Machine-learning estimates (not first-principles results)

crystal & space group & system & method & result \\
\hline
Ca2Ga2S5 & P21/m, monoclinic & evaluated at temperature T = 300 K & ML-r2SCAN+rVV10 & isotopically pure lattice thermal conductivity 2.47 W/(m K) \\
MgGe2Se3 & Immm, orthorhombic & - & ML-r2SCAN+rVV10 & mean lattice thermal conductivity with one isotope of each element at 300 K by the Boltzmann equation in r2SCAN 2.43 W/(m K) \\
AgIn2TlSe2 & P31, trigonal & evaluated at temperature T = 300 K & ML-r2SCAN+rVV10 & isotopically pure lattice thermal conductivity 0.39 W/(m K) \\
Cd4ZnS5 & R3m, rhombohedral & - & ML-r²SCAN & mean lattice thermal conductivity with one isotope of each element at 300 K by the Boltzmann equation in r2SCAN 8.0 W/(m K) \\